ML-r²SCAN gives tetragonal PdMnRuIr in P4/mmm a bulk modulus B0 of 227 GPa.